crystal  symmetry  system  method  remark  result
Hf₂TiN₄  #14  -  ML-GGA-PBEsol  -  B_0 233 GPa
YN(100) (Fm-3m)/ZrSiO₄(100) (I4₁/amd) stack  -  -  ML-r2SCAN+rVV10 with HSE06 band edges  -  valence band step from ZrSiO₄ to YN 3.8 eV
C₆H₁₁NO₄  #5  missing hydrogen atom (VH), in the growth that favours it most  ML-r2SCAN with HSE06 band edges  further charges may be stable  defect formation energy with E_F halfway between the VBM and CBM 1.1 eV
ScGaHfO₅ (001)  #62  -  ML-r²SCAN  -  valence band maximum below the vacuum level 6.9 eV
Ho3SNSe2  C2/m  -  ML-r2SCAN+rVV10  -  modulus of rigidity (G) 41 GPa
a-Hf-Al-Si-O-N (cation ratio Hf:Al:Si = 65:19:16, N/(N+O) = 0.5)  -  -  ML-r2SCAN+rVV10  a learned potential made the glass  mass density (ρ) 8.0 g/cm3
Nb₂V₁₅PbO₁₉  #11  -  ML-r2SCAN+U  -  m_e* 6 mₑ
WTc–a-ZrO₂ interface  -  -  ML-r²SCAN  a learned potential made the glass  unrelaxed work of separation 2.9 J m-2
Li6MgZn10Se14  P-6  (21-30) surface, from the bulk band edges  ML-r²SCAN  -  valence band maximum below the vacuum level 5.9 eV
BaSnSi₃O₉  #188  mercury atom occupying a tin lattice site (HgSn), in the growth that favours it most  ML-r2SCAN with HSE06 band edges  further charges may be stable  defect formation energy with E_F halfway between the VBM and CBM 2.2 eV
Fe₃Ba–a-Al₂O₃ interface  -  -  ML-r²SCAN  a learned potential made the glass; this method failed a lab check  effective work function 3.3 eV
Be₃N–a-HfSiO₄ interface  -  -  ML-r²SCAN  a learned potential made the glass; this method failed a lab check  effective work function 3.9 eV